Machine-learning estimates, not calculations

According to estimated r²SCAN+rVV10, the Ca(001)/HfO₂(111) (baddeleyite structure) interface (remark: this method failed a lab check: a work of adhesion's change between two substrates) has a work of separation of 1.17 J/m². According to estimated r²SCAN+rVV10, Fd-3m SrPd2(100) on P4/mmm FePt(100) has a work of separation of 2.85 J/m². According to estimated r²SCAN+rVV10, I4/mcm Ni2B(101) on I-42d ZnSnAs2(110) (remark: this method failed a lab check: work of separation) has a work of separation of 2.49 J/m². At the estimated r²SCAN+rVV10 level, the Pt₃Sn(111)/Ta-terminated Ta₂N(10−11) (ε-Fe2N structure) interface (remark: this method has passed no lab check, and failed one on pairs that react) shows a work of separation of 4.72 J/m². According to estimated r²SCAN+rVV10, ScNi₂(100) (Fd-3m) covered by NbN(10-11) (P-6m2) has a work of separation of 3.31 J/m². At the estimated r²SCAN+rVV10 level, I41/amd YSi2(103) on Fm-3m Pd(100) shows a work of separation of 4.47 J/m². At the estimated r²SCAN+rVV10 level, CaPdF₆(11-20) (R-3) covered by CsCuO(110) (Cmcm) shows a work of separation of 1.19 J/m². According to estimated r²SCAN+rVV10, ZrO₂(110) (Fm-3m) covered by Ge₂Sb₂Te₅(0001) (P-3m1) has a work of separation of 0.45 J/m². According to estimated r²SCAN+rVV10, In(001) (I4/mmm) covered by TaSb₂(20-1) (C2/m) has a work of separation of 1.22 J/m². At the estimated r²SCAN+rVV10 level, the Ir(111)/Ta-terminated TaN(10−11) (tungsten carbide structure) interface (remark: this method has passed no lab check, and failed one on pairs that react) shows a work of separation of 5.17 J/m². At the estimated r²SCAN+rVV10 level, CaCrO₄(110) (I4₁/amd) covered by Ta₂GaC(0001) (P6₃/mmc) (remark: this method failed a lab check: work of separation) shows a work of separation of 2.7 J/m². According to estimated r²SCAN+rVV10, Pm-3m SmRh(100) on R-3m Bi2Se3(0001) (remark: this method failed a lab check: work of separation) has a work of separation of 2.31 J/m². At the estimated r²SCAN+rVV10 level, the CoAl(110)/SnO₂(101) (rutile structure) interface (remark: this method failed a lab check: a work of adhesion's change between two substrates) shows a work of separation of 2.71 J/m². At the estimated r²SCAN+rVV10 level, TlSbTe₂(0001) (R-3m) covered by TiB(101) (Pnma) (remark: this method failed a lab check: work of separation) shows a work of separation of 2.26 J/m². According to estimated r²SCAN+rVV10, Mo₂GaC(0001) (P6₃/mmc) covered by Pd₇Se₄(110) (P2₁2₁2) has a work of separation of 3.79 J/m². At the estimated r²SCAN+rVV10 level, LiGa(100) (Fd-3m) covered by Pt(100) (Fm-3m) shows a work of separation of 4.27 J/m². At the estimated r²SCAN+rVV10 level, InGaP₂(100) (P-4m2) [zincblende (110)] covered by Y₂BiO₂(001) (I4/mmm) (remark: this method failed a lab check: work of separation) shows a work of separation of 1.96 J/m². At the estimated r²SCAN+rVV10 level, Y₂C₃(100) (I-43d) covered by Ta₂B(001) (I4/mcm) shows a work of separation of 3.36 J/m². At the estimated r²SCAN+rVV10 level, Bi₂OS₂(001) (P4/nmm) covered by Cr₃C₂(100) (Pnma) (remark: this method failed a lab check: work of separation) shows a work of separation of 2.43 J/m². At the estimated r²SCAN+rVV10 level, P63/mmc Mg(10-10) on I-42d CuInS2(101) (remark: this method failed a lab check: work of separation) shows a work of separation of 1.37 J/m². According to estimated r²SCAN+rVV10, NaCl(110) (Fm-3m) covered by V₃Sn(110) (Pm-3n) (remark: this method failed a lab check: work of separation) has a work of separation of 0.94 J/m². At the estimated r²SCAN+rVV10 level, TaB(001) (Cmcm) covered by C(0001) (P6₃/mmc) shows a work of separation of 1.11 J/m². According to estimated r²SCAN+rVV10, RbNdS₂(10-14) (R-3m) covered by BeO₂H₂(011) (P2₁2₁2₁) has a work of separation of 0.62 J/m². According to estimated r²SCAN+rVV10, ZnGa₂O₄(110) (Fd-3m) covered by TiRe(100) (Pm-3m) (remark: this method failed a lab check: work of separation) has a work of separation of 2.41 J/m².